{"formula": "glassy germanium-arsenic-sulfur (14 at.% Ge, 21 at.% As and 65 at.% S)", "xc": "ML-r²SCAN+D3", "remark": "a learned potential made the glass", "estimated gap without tail states [eV]": 2.3}
{"formula": "Nb3Ge on β-Ga2O3(100)", "xc": "ML-r²SCAN with HSE06 band edges", "remark": "this method failed a lab check", "electron barrier [eV]": 0.3}
{"formula": "glassy Zn41.5In3.9Al2.9O51.7", "xc": "ML-r²SCAN+rVV10", "remark": "a learned potential made the glass", "Young's modulus [GPa]": 92}
{"formula": "H7 Li9 Nd1 Ni1 Sn1", "sg": "Pnma", "xc": "ML-r²SCAN+rVV10", "bulk modulus [GPa]": 40}
{"formula": "N4 Si1 Ti2", "sg": "Pnma", "xc": "ML-r²SCAN and HSE06", "static dielectric constant": 58}
{"formula": "(11-21)-oriented C1 Fe6 Ga2 surface", "sg": "P-62m", "xc": "ML-DFT-r2SCAN", "surface energy [J/m2]": 1.9}
{"formula": "C6H14CuO8", "sg": "P21/c", "case": "(10-2) surface", "xc": "ML-DFT-r2SCAN", "ionization energy [eV]": 5.4}
{"formula": "film of CaPtO3(110) on InAs(110)", "xc": "ML-r²SCAN+rVV10", "remark": "this method failed a lab check", "work of separation [J/m²]": 1.8}
{"formula": "I1 La1 Se1", "sg": "R-3m", "xc": "ML-r²SCAN+rVV10", "estimated band gap [eV]": 2.7}
{"formula": "Fe3 Ge5 Pr2", "sg": "Ibam", "xc": "ML-DFT-r2SCAN", "plasma frequency [eV]": 1.6}
{"formula": "TaSn2 on In2AsP(110)", "xc": "ML-DFT-r2SCAN", "interface energy [J/m²]": 0.8}
{"formula": "Au(001)–Bi2O3(010) interface", "xc": "ML-r²SCAN+rVV10 with HSE06 band edges", "electron barrier [eV]": 1.7}